Estimates for ideal, clean interfaces

cubic platinum(111) on an orthorhombic thallium fluoride (100) substrate; surrogate r2SCAN+rVV10 (remark: this method failed a lab check: work of separation); work of separation: 1.04 J m⁻²
hexagonal Ba4Ta2O9(0001) on an orthorhombic silver sulfate (001) substrate; surrogate r2SCAN+rVV10; work of separation: 0.71 J m⁻²
I4/mmm WSi2(001) on Im-3m Nb(111); surrogate r2SCAN+rVV10; work of separation: 4.76 J m⁻²
trigonal cadmium metaarsenate (10-12) on a rhombohedral aluminum fluoride (01-12) substrate; surrogate r2SCAN+rVV10; work of separation: 0.95 J m⁻²
hexagonal Ti2GaN(10-11) on a cubic tantalum(100) substrate; surrogate r2SCAN+rVV10; work of separation: 3.35 J m⁻²
cubic aluminum(100) on an orthorhombic BaCu2S2(100) substrate; surrogate r2SCAN+rVV10 (remark: this method failed a lab check: work of separation); work of separation: 1.74 J m⁻²
Cmcm CrB(021) on P21/c LaVO4(001); surrogate r2SCAN+rVV10 (remark: this method failed a lab check: work of separation); work of separation: 2.23 J m⁻²
rhombohedral sodium bifluoride (01-12) on a rhombohedral magnesium cyanamide (01-12) substrate; surrogate r2SCAN+rVV10; work of separation: 0.89 J m⁻²
film of scandium(0001) on Zr-terminated orthorhombic perovskite-type calcium zirconate (010); surrogate r2SCAN+rVV10 (remark: this method failed a lab check: a work of adhesion's change between two substrates); work of separation: 2.01 J m⁻²
film of niobium(110) on scheelite-type calcium tungstate (112); surrogate r2SCAN+rVV10 (remark: this method failed a lab check: a work of adhesion's change between two substrates); work of separation: 1.53 J m⁻²
cubic indium monotelluride (100) on a cubic yttrium antimonide (100) substrate; surrogate r2SCAN+rVV10; work of separation: 0.97 J m⁻²
cubic ThRh3(110) on a tetragonal V3S(110) substrate; surrogate r2SCAN+rVV10; work of separation: 4.07 J m⁻²